These calculated values have been blurred a little, so none is exact

| crystal | symmetry | case | theory | remark | result |
|---|---|---|---|---|---|
| HfZrO4 | Pc | Al substituting for Hf with N substituting for O as its nearest neighbour, an ordered alloy | approximate HSE06 | - | +3/+1 ionization level above the VBM 2.48 eV |
| bulk 2H-WS2 | - | hydrogen interstitial | approximate HSE06 | - | ε(+1/0) − E_V 1.08 eV |
| GaSb | F-43m | Mn(i) in charge state +1, zinc-blende, unpaired electrons: 4 | approximate HSE06 | - | migration barrier (in all three dimensions) 0.11 eV |
| HfO2 | Pca21 | Ta in place of one Hf atom beside Al at a Hf site | approximate HSE06 | some electrons of Al_Hf–Ta_Hf(-5) may be the host's own; Al_Hf–Ta_Hf(-5) may not be converged; some electrons of Ta_Hf(-4) may be the host's own | binding energy (positive if they attract) (Al_Hf(-1) + Ta_Hf(-4) → Al_Hf–Ta_Hf(-5)) 0.08 eV |
| bixbyite In2O3 | Ia-3 | Mg on the In sublattice next to Mg on the In sublattice | approximate HSE06 | - | equilibrium binding energy at the conduction band's bottom -0.28 eV |
| ZnTe | F-43m | vacancy on the Zn sublattice next to the P_Te substitutional defect | approximate HSE06 | P_Te–v_Zn can rearrange into a lower defect | charge-conserving binding energy for P_Te(-1) + v_Zn(-1) → P_Te–v_Zn(-2) -0.36 eV |
| α-Al2O3 | - | C on Al's site next to Si on Al's site | approximate HSE06 | - | energy of the +1/0 transition above the valence band top 4.63 eV |
| 4H-SiC | - | B on C's site next to Si on C's site | approximate HSE06 | at or just beyond a band edge in HSE06 | ε(+2/+1) referenced to the valence band edge -0.03 eV |